A fitted model's guesses for possibly hypothetical materials

At the ML-r²SCAN level, the (0 1 1) facet of Rb₂H₂P₂O₆·2H₂O [P2₁/c, No. 14] shows an ionization potential (IP) of 6.13 eV.
At the ML-r²SCAN level, the (0 1 1) facet of NbGa₇Cu₈O₁₆ [P1, No. 1] shows an ionization potential (IP) of 5.08 eV.
At the ML-r²SCAN level, the (1 0 1̄) facet of Sn₃ScK₃O₉ [Pm, No. 6] shows an ionization potential (IP) of 4.75 eV.
At the ML-r2SCAN+rVV10 level, the (41̄3̄2) facet of Zn₁₃TeS₁₂ [R3̄, No. 148] shows an ionization potential (IP) of 5.97 eV.
At the ML-r2SCAN+rVV10 level, the (1 0 0) facet of AgBiLuS₃ [C2/m, No. 12] shows an ionization potential (IP) of 4.64 eV.
At the ML-r²SCAN level, the (1 1 0) facet of CaSiP₂ [P4₁2₁2, No. 92] shows an ionization potential (IP) of 4.44 eV.
At the ML-r²SCAN level, the (1 1 0) facet of TiGe₂O₆ [C2/c, No. 15] shows an ionization potential (IP) of 8.01 eV.
According to ML-r²SCAN, the (0 0 1) facet of AlCa₃As₃ [Cmce, No. 64] has an ionization potential (IP) of 3.86 eV.
According to ML-r2SCAN+rVV10, the (1 0 0) facet of ZnNaKP₂O₇ [P2₁/c, No. 14] has an ionization potential (IP) of 6.06 eV.
At the ML-r²SCAN level, the (1 1 0) facet of Al₂Sr₃O₅Cl₂ [P2₁2₁2₁, No. 19] shows an ionization potential (IP) of 5.21 eV.
According to ML-r2SCAN+rVV10, the (1 1 2) facet of K₃SiSe₃ [C2/m, No. 12] has an ionization potential (IP) of 3.81 eV.
At the ML-r2SCAN+U+rVV10 level, the (1 0 0) facet of MnSrSiO₄ [Pnma, No. 62] shows an ionization potential (IP) of 3.94 eV.
At the ML-r2SCAN+rVV10 level, the (1 1 0) facet of RbGe₂N₃ [Cmc2₁, No. 36] shows an ionization potential (IP) of 3.50 eV.
According to ML-r2SCAN+rVV10, the (101̄4) facet of K₃HMnO₃ [R3̄c, No. 167] has an ionization potential (IP) of 2.18 eV.
At the ML-r²SCAN level, the (1 1 1̄) facet of GaYO₄ [P2₁/c, No. 14] shows an ionization potential (IP) of 6.07 eV.
According to ML-r2SCAN+rVV10, the (2 0 1̄) facet of SnPb₃AgKRbCs [P2₁/m, No. 11] has an ionization potential (IP) of 2.43 eV.
At the ML-r²SCAN level, the (1 1 0) facet of Sc₂Cu₆Li₄P₄Se₁₃ [I4̄2m, No. 121] shows an ionization potential (IP) of 5.25 eV.
At the ML-r2SCAN+rVV10 level, the (0 0 1) facet of Ga₂K₄O₅ [C2/m, No. 12] shows an ionization potential (IP) of 3.84 eV.
According to ML-r²SCAN, the (0 1 0) facet of Al₅P₃Se₃ [Cm, No. 8] has an ionization potential (IP) of 5.88 eV.
According to ML-r²SCAN, the (0 1 1) facet of Sc₂ZrLiO₆ [P1, No. 1] has an ionization potential (IP) of 6.53 eV.
At the ML-r²SCAN level, the (1 1 0) facet of Ga₂O₃ (gallium oxide) [Ima2, No. 46] shows an ionization potential (IP) of 7.51 eV.
At the ML-r²SCAN level, the (0 0 1) facet of CoP₂ (cobalt diphosphide) [Pbca, No. 61] shows an ionization potential (IP) of 5.42 eV.
According to ML-r2SCAN+rVV10, the (10-14) surface of NaYTe2 [R-3m] has an ionization potential (IP) of 5.05 eV.
At the ML-r²SCAN level, the (0001) facet of Ir₂MgAc₂Sr₂O₁₂ [R3̄, No. 148] shows an ionization potential (IP) of 4.36 eV.
According to ML-r²SCAN, the (1 0 0) facet of perovskite RhBiO₃ has an ionization potential (IP) of 4.76 eV.
At the ML-r²SCAN level, the (011) surface of BaAs8O21 [P-1] shows an ionization potential (IP) of 7.79 eV.
At the ML-r²SCAN level, the (10-14) surface of SrMnO2 [R-3m] shows an ionization potential (IP) of 2.74 eV.
According to ML-r²SCAN, the (0 1 0) facet of NbAlPtO₆ [P1̄, No. 2] has an ionization potential (IP) of 6.83 eV.
At the ML-r²SCAN level, the (102) surface of Al3BAs4 [I-42m] shows an ionization potential (IP) of 5.44 eV.
At the ML-r²SCAN level, the (0 1 0) facet of Ti₂SrO₅ [Cmcm, No. 63] shows an ionization potential (IP) of 5.99 eV.
According to ML-r2SCAN+rVV10, the (10-11) surface of Ca2ZnSbN [P321] has an ionization potential (IP) of 3.32 eV.
At the ML-r²SCAN level, the (0 0 1) facet of CuSr₄O₅ [Pmmn, No. 59] shows an ionization potential (IP) of 3.02 eV.